## MnNiPt [P6_3/mmc]
ML-r2SCAN results
magnetization: 1.110 T

## F4La2S [P4_2/mnm]
ML-r2SCAN results
in-plane (ab) electron effective mass: 4.2 m_0

## CaMg4Si2 [Pbca]
ML-r2SCAN results
interband contribution to ε2 at 0.75 eV: 22.7

## Y2Ag2Se3S [Cm]
ML-r2SCAN results
maximum phonon frequency: 294 cm-1

## Ag3AsF6H2 [C2/m]
ML-r²SCAN shifted to the HSE06 gap results
threshold energy for direct absorption of 10 per micrometer: 5.19 eV

## N6SbTi3 [Cmc2_1]
ML-r2SCAN results
elastic stiffness constant C11: 337 GPa

## P-43m Cu3VSe4(110) on Cc Cu2SnS3(010)
ML-r²SCAN+rVV10 with HSE06 band edges results
barrier height for electrons going from Cu2SnS3 to Cu3VSe4: 1.14 eV

## DyS3Sb [P2_1/m]
ML-HSE06+D3 results
density: 5.90 g/cc

## VSe [R-3m]
ML-r²SCAN+rVV10 results
glass limit of κ_lat: 0.658 W m-1 K-1

## Cu2La3O10Pd2Zn3 [Cm]
ML-r2SCAN results
DOS at EF: 0.096 per eV per atom

## Sr3CoTaO7 [P321]
ML-r²SCAN+U results
density: 6.29 g/cc

## B2BaS6Zr [R-3c]
ML-r2SCAN results
in-plane (ab) electron effective mass: 1.16 m_0